Estimated by a model fitted to DFT

{"compound": "niobium carbide (100) on top of TbZn(110)", "method": "ML-predicted r2SCAN+rVV10", "work of separation [J m⁻²]": 2.34}
{"compound": "calcium(001) on a wolframite-type zinc tungstate (010) substrate", "method": "ML-predicted r2SCAN+rVV10", "remark": "this method failed a lab check: a work of adhesion's change between two substrates", "work of separation [J m⁻²]": 1.88}